Estimated by a model fitted to DFT

At the ML-estimated HSE06 level, the vanadium interstitial next to substitutional Cu on the Si site in α-quartz silicon(IV) oxide (P3$_{2}$21, trigonal) shows an association energy for Cu$_{\mathrm{Si}}^{0}$ + vanadium$_{\mathrm{i}}^{2+}$ -> (Cu$_{\mathrm{Si}}$-vanadium$_{\mathrm{i}}$)$^{2+}$ (positive means attraction) of 2.63 eV. According to ML-estimated HSE06, Be on Zr's site next to S on O's site in monoclinic ZrO2 (P21/c) has an association energy for Fermi level in the middle of the gap (positive means attraction) of 1.55 eV.